Surrogate-model predictions for real and hypothetical materials (not first-principles results).

compound  theory  remark  work of separation [J m-2]
tetragonal CdAs2(100)/matlockite-type BaHBr(001) interface  ML-r²SCAN+rVV10  this method failed a lab check  0.30